None of the values below was calculated or measured; each is a machine-learned estimate of what the named method would yield. Some random noise has been added.

At the ML-estimated r2SCAN level, the segregation energy (energy change on moving the dopant from inside the semiconductor to its most stable interface site) for an extra chromium atom between lattice sites at the interface that silicon (111) forms with triiron silicide (remark: an idealized interface) is -2.3 eV.
ML-estimated HSE06 neutral-interstitial binding energy for the defect in diamond-cubic germanium (Fd-3m) made by adding the Au_i defect to the Si3V complex: 4.9 eV.
In the case of hafnium oxide (-111) (baddeleyite type) covered first with oxygen impurities at 9.2e14 cm⁻² and then with magnesium (0001) (remark: this method failed a lab check: a work of adhesion's change between two substrates), the relaxed separation work (lower of the values for leaving the impurity on the film or on the substrate) from ML-estimated r²SCAN+rVV10 is about 2.3 J/m².
ML-estimated r2SCAN | strontium on silicon (111) with one boron atom in place of a host Si atom at the interface (remark: an idealized interface) | interfacial dopant segregation energy | -0.5 eV
Using ML-estimated r²SCAN+rVV10, we find that the relaxed work of adhesion for a layer of AgMg (110) on a substrate of Si-terminated 312 MAX-type titanium silicon carbide (0001) with 2/3 ML of boron sandwiched between them (remark: this method has passed no lab check, and failed one on pairs that react) is 1.94 J/m².
Here the relaxed work of adhesion for Hf-terminated orthorhombic perovskite-type strontium hafnate (101) coated with palladium (111), with 9.0 boron atoms per square nanometre at the boundary (remark: this method failed a lab check: a work of adhesion's change between two substrates) is given by ML-estimated r²SCAN+rVV10 as 1.4 J/m².
Based on ML-estimated r2SCAN, the interfacial work of separation (both surfaces relaxed, impurity retained by the one that binds it more strongly) for iridium (001) on ZrO2-terminated cubic perovskite-type barium zirconate (001) with aluminum at 0.89 monolayer coverage between them (remark: not checked against measurements) is estimated at 1.1 J/m².
The binding energy (positive if they attract) (between neutral defects) obtained with ML-estimated HSE06 for the Cr–Br complex (Cr(Si)–Br(Ge)) in zincblende SiGe (ordered arrangement of the alloy atoms) is 2.4 eV.
The short answer is that the ML-estimated HSE06 E_bind (energy released on pairing) for neutral defects for the H-Si pair (Hᵢ–Si(Ge)) in rutile germanium dioxide is 1.3 eV.
In ML-estimated r²SCAN+rVV10, the relaxed film-substrate work of separation associated with barium (110) bonded to TaN-terminated ε-Fe2N-type ditantalum nitride (10-11) with chlorine at 7.8 atoms per nm² in between (remark: this method has passed no lab check, and failed one on pairs that react) is 1.00 J/m².
The ML-estimated r2SCAN value of the segregation energy per dopant atom for an extra zirconium atom between lattice sites placed at the Pd2Ge-on-silicon (111) interface (remark: an idealized interface) is about -1.71 eV.
The entry for Bi on Si's site next to interstitial Zr in diamond cubic Si (Fd-3m) records the ML-estimated HSE06 Eb (energy cost of separating the pair) for neutral pair from neutral constituents as 0.04 eV.
The ML-estimated r2SCAN result for the separation energy per unit area (after relaxation, impurity kept on the side that minimizes the energy) of an overlayer of copper (111) on β-YF3-type yttrium fluoride (010) with 7.2 atoms of carbon per square nanometre at the buried interface (remark: not checked against measurements) is 0.01 J/m².
